Output of a DFT surrogate:

* tetragonal InCr in P4/nmm: ML-r2SCAN meta-GGA ħω_p 3.72 eV
* orthorhombic Mn3Rb2O4 in Ibam, (0 1 0)-oriented surface: ML-r2SCAN meta-GGA ionization potential (IP) 1.84 eV
* Fm-3m GeTe(110) on Fm-3m PbSe(100): ML-r²SCAN+rVV10 with HSE06 band edges VBO (GeTe − PbSe) 0.43 eV
* alumina with a largely disordered AlBe overlayer: ML-r2SCAN meta-GGA (remark: a learned potential made the glass) work of adhesion Wad for rigid separation 2.07 J/m²
* interface of Ga0.875In0.125As with Al0.3125In0.6875P (substrate: AlAs(110)): ML-HSE06+SOC (remark: this method failed a lab check) CBO (In0.6875Al0.3125P − In0.125Ga0.875As) 0.36 eV
* amorphous Hf48Al30Si22 oxide: ML-r2SCAN meta-GGA (remark: a learned potential made the glass) DC dielectric constant 11.8
* ML α-In2Se3 (tetrahedral indium down) contacted by magnesium(10-10): ML-r²SCAN+rVV10 work of adhesion W_adh for rigid separation 1.10 J/m²
* Na4Co3Ti3O12Br in P-43n: ML-DD-r²SCANH with spin-orbit coupling predicted band gap 4.89 eV
* orthorhombic Pt3Ta in Pmmn: ML-r2SCAN meta-GGA bulk elastic modulus 283 GPa
* monoclinic Zn3Se2S in Cc, Li(Zn): ML-HSE06 hybrid DFT (remark: further charges may be stable) transition level ε(0/1-) measured from the VBM 0.06 eV
* tetragonal ordered Mg0.5Hg0.5SnAs2 in I-4, La(Hg): ML-r²SCAN+rVV10 with HSE06 band edges (remark: further charges may be stable) transition level ε(1+/0) measured from the VBM 0.42 eV
* rhombohedral Zr4GdLa3O14 in R-3m, (11-20)-oriented surface: an ML model of the study of adsorption in HSE06 (starting from r²SCAN's structures) OH adsorption energy (HSE06) -0.14 eV